Source of all values: a machine-learned model estimating the named method's output, not calculations or measurements. Some random noise has been added.

[ML-predicted r2SCAN+rVV10] The work of separation for the Pd (111)/La₂O₃ (0001) boundary decorated with 3.7e14 magnesium atoms per square centimetre (remark: this method failed a lab check: a work of adhesion's change between two substrates) is 1.5 J/m^2.
With the ML-predicted DFT-HSE06 functional, the overall binding energy for a dopant-vacancy complex of composition Ge3SnV in silicon-I (remark: all defects neutral) works out to 2.7 eV.
When an interstitial copper atom trapped by the dopant-decorated vacancy N2V in diamond cubic Si is treated with ML-predicted DFT-HSE06, the trap binding energy (last interstitial only, all species neutral, positive if trapped) is about 2.4 eV.
Applied to a Cl–N defect pair (ClGe–NGe) in diamond-cubic Ge (Fd-3m), ML-predicted DFT-HSE06 gives the association energy (> 0 is attractive) for neutral defects as 2.3 eV.
For an interstitial copper atom at the boundary between Si (001) and a film of a-Si₀.₉Ge₀.₁O₂ (remark: an idealized interface; a learned potential made the glass), the bulk-to-interface transfer energy (dopant energy at the best interface site minus that in the semiconductor) at the ML-predicted DFT-r2SCAN level of theory is -1.1 eV.
The table lists the ML-predicted r2SCAN+rVV10 impurity-modified work of separation for a film of Ir (001) on ZrSiO₄ (100) with manganese impurities at 3.4e14 cm⁻² at the interface (remark: this method failed a lab check: a work of adhesion's change between two substrates) as 1.48 J/m^2.
Modelling the (Ni$_{Si}$–Ge$_{Si}$) defect complex in diamond cubic silicon (Fd-3m) with ML-predicted DFT-HSE06, one finds that the pairing energy for neutral defects (positive means attraction) is 0.2 eV.
The ML-predicted DFT-HSE06 complex binding energy (positive = bound) for neutral pair from neutral constituents for a substitutional tellurium impurity at the oxygen site complexed with interstitial nickel in wurtzite beryllia (P6₃mc) is 1.5 eV.
Our ML-predicted DFT-HSE06 estimate of the total binding energy (neutral cluster relative to all its separate neutral parts, positive if bound) for a vacancy whose nearest neighbours include three Sb and one Zn in diamond cubic Si (Fd-3m) is 6.88 eV.
The association energy (neutral pair from neutral constituents, positive means attraction) that ML-predicted DFT-HSE06 assigns to substitutional oxygen on the germanium site paired with cobalt at an interstitial site in zinc blende Si$_{0.5}$Ge$_{0.5}$ (chemically ordered alloy) is 2.0 eV.
We consider the complex formed by a carbon dopant on a nitrogen site and sulfur at an interstitial site in hexagonal BN, for which the ML-predicted DFT-HSE06 binding energy of the complex for neutral pair from neutral constituents (energy released on pairing) is 2.9 eV.
In the ML-predicted r2SCAN+rVV10 description of the Sn (100)/polar orthorhombic hafnia-structured ZrO₂ (210) stack with boron at an areal density of 13.8 nm^-2 between the layers (remark: this method failed a lab check: a work of adhesion's change between two substrates), the impurity-modified work of separation is 1.0 J/m^2.
If ML-predicted DFT-HSE06 is used for an interstitial Hf atom next to an interstitial Co atom in zinc-blende Si₀.₅Ge₀.₅ (No. 216, an ordered alloy), the resulting binding energy (positive if they attract) (between neutral defects) is 1.36 eV.
What does ML-predicted DFT-HSE06 give for the binding energy Eb (neutral defects, positive means attraction) of Nb on Ti's site next to interstitial Ti in rutile TiO2 (P42/mnm)? 0.0 eV.
[ML-predicted r2SCAN+rVV10] The impurity-modified work of separation for Bi (0001)/Al-ended V₂AlC (0001) with boron at a dose of 9.6e14 cm^-2 between film and substrate (remark: this method has passed no lab check, and failed one on pairs that react) is 0.5 J/m^2.
For reference, the ML-predicted DFT-HSE06 binding energy (positive if they attract) (between neutral defects) for the nitrogen-tungsten pair (N_O–W_Ge) in α-quartz GeO2 is 3.0 eV.
